Machine-learning estimates, not calculations

Task: estimate the ML-estimated r²SCAN+rVV10 result for Fd-3m MgCu2(100) on I4/mmm Sr4As2O(001) (remark: this method failed a lab check: work of separation).
Answer: work of separation per unit area 1.9 J m-2

Task: estimate the ML-estimated r²SCAN+rVV10 result for the cubic Bi2Ir2O7(100)/monoclinic LuNbO4(010) interface (remark: this method failed a lab check: work of separation).
Answer: work of separation per unit area 1 J m-2

Q: What does ML-estimated r²SCAN+rVV10 give for Fm-3m HgPo(100) on I-42m Cu2WS4(001) (remark: this method failed a lab check: work of separation)?
A: The work of separation per unit area is 0.3 J m-2.

Task: estimate the ML-estimated r²SCAN+rVV10 result for the cubic ThTe(110)/hexagonal Hf(10-11) interface.
Answer: work of separation per unit area 2.4 J m-2

Q: What does ML-estimated r²SCAN+rVV10 give for the tetragonal Y2Ge2O7(001)/tetragonal Ba2HfS4(001) interface?
A: The work of separation per unit area is 0.9 J m-2.

Q: What does ML-estimated r²SCAN+rVV10 give for the orthorhombic Ta5B6(111)/tetragonal Mo2N(001) interface?
A: The work of separation per unit area is 3.7 J m-2.

Q: What does ML-estimated r²SCAN+rVV10 give for the orthorhombic Cu3Ge(100)/cubic HfMo2(110) interface?
A: The work of separation per unit area is 3.9 J m-2.

Q: What does ML-estimated r²SCAN+rVV10 give for the rhombohedral KNdTe2(0001)/orthorhombic SrCaSn(100) interface?
A: The work of separation per unit area is 0.6 J m-2.

Q: What does ML-estimated r²SCAN+rVV10 give for Im-3m K(110) on P63/mmc MnBi(10-10)?
A: The work of separation per unit area is 0.9 J m-2.

Task: estimate the ML-estimated r²SCAN+rVV10 result for the K(110)/Mo2N(100) interface (remark: this method has passed no lab check, and failed one on pairs that react).
Answer: interface separation energy 0.9 J m-2

Task: estimate the ML-estimated r²SCAN+rVV10 result for the orthorhombic MoP2(111)/hexagonal Hf3Al3C5(0001) interface.
Answer: work of separation per unit area 2.7 J m-2

Q: What does ML-estimated r²SCAN+rVV10 give for the orthorhombic AuSn4(010)/orthorhombic WP2(010) interface?
A: The work of separation per unit area is 0.9 J m-2.

Task: estimate the ML-estimated r²SCAN+rVV10 result for the tetragonal ThOTe(001)/cubic RbI(100) interface.
Answer: work of separation per unit area 0.2 J m-2

Task: estimate the ML-estimated r²SCAN+rVV10 result for Ni(001) on GeO2(100) (rutile structure) (remark: this method failed a lab check: a work of adhesion's change between two substrates).
Answer: interface separation energy 1.6 J m-2

Task: estimate the ML-estimated r²SCAN+rVV10 result for Al(111) on TiC(001) (rock salt structure) (remark: this method has passed no lab check, and failed one on pairs that react).
Answer: interface separation energy 2 J m-2

Q: What does ML-estimated r²SCAN+rVV10 give for the trigonal Ta2C(01-11)/hexagonal GaN(0001)A interface (remark: this method failed a lab check: work of separation)?
A: The work of separation per unit area is 3.9 J m-2.

Task: estimate the ML-estimated r²SCAN+rVV10 result for the cubic AuZn(100)/orthorhombic Rb2PtS2(001) interface (remark: this method failed a lab check: work of separation).
Answer: work of separation per unit area 0.7 J m-2

Q: What does ML-estimated r²SCAN+rVV10 give for the monoclinic Pd5B2(100)/orthorhombic BiNbO4(010) interface (remark: this method failed a lab check: work of separation)?
A: The work of separation per unit area is 1.4 J m-2.

Task: estimate the ML-estimated r²SCAN+rVV10 result for the cubic Y2C3(110)/cubic V(110) interface.
Answer: work of separation per unit area 4.1 J m-2

Q: What does ML-estimated r²SCAN+rVV10 give for the cubic NbIr3(110)/trigonal CaCd2As2(0001) interface (remark: this method failed a lab check: work of separation)?
A: The work of separation per unit area is 2.9 J m-2.

Task: estimate the ML-estimated r²SCAN+rVV10 result for Rh(001) on MgB2(10−11) (aluminium diboride structure) (remark: this method has passed no lab check, and failed one on pairs that react).
Answer: interface separation energy 4.5 J m-2

Task: estimate the ML-estimated r²SCAN+rVV10 result for the cubic CdS(110)/tetragonal KrF2(112) interface.
Answer: work of separation per unit area 0.5 J m-2

Q: What does ML-estimated r²SCAN+rVV10 give for the cubic Au(100)/hexagonal Zr5Al3C(10-10) interface?
A: The work of separation per unit area is 3.9 J m-2.

Q: What does ML-estimated r²SCAN+rVV10 give for the cubic Ti3InN(100)/tetragonal In(101) interface?
A: The work of separation per unit area is 2.3 J m-2.

Q: What does ML-estimated r²SCAN+rVV10 give for Pnma Co2Si(001) on Pm-3m CoAl(110)?
A: The work of separation per unit area is 3.7 J m-2.

Q: What does ML-estimated r²SCAN+rVV10 give for P-6m2 MoP(10-11) on Fm-3m TbAs(100)?
A: The work of separation per unit area is 2.2 J m-2.

Task: estimate the ML-estimated r²SCAN+rVV10 result for the tetragonal ZrSiSe(001)/tetragonal Zr2Ni(101) interface.
Answer: work of separation per unit area 1.8 J m-2

Q: What does ML-estimated r²SCAN+rVV10 give for the hexagonal Dy(10-10)/cubic Cr3Si(100) interface?
A: The work of separation per unit area is 3.5 J m-2.

Task: estimate the ML-estimated r²SCAN+rVV10 result for Pm-3m HoTl(110) on F-43m CdSe(110) (remark: this method failed a lab check: work of separation).
Answer: work of separation per unit area 1.4 J m-2

Q: What does ML-estimated r²SCAN+rVV10 give for the tetragonal Zr2Ni(101)/rhombohedral CdCN2(01-12) interface (remark: this method failed a lab check: work of separation)?
A: The work of separation per unit area is 2.1 J m-2.

Q: What does ML-estimated r²SCAN+rVV10 give for P4/mmm MnAl(001) on P-3m1 Zr5Te6(10-11)?
A: The work of separation per unit area is 1.6 J m-2.

Task: estimate the ML-estimated r²SCAN+rVV10 result for the monoclinic Sr2Ru3O10(10-1)/cubic AlP(100) interface (remark: this method failed a lab check: work of separation).
Answer: work of separation per unit area 3.1 J m-2